Approximate values from a learned model for known or invented materials (not first-principles results):

| Compound | Space group | Theory | Electronic permittivity by r2SCAN |
|---|---|---|---|
| LaYAl2O6 | Imm2 | ML-r²SCAN | 4.13 |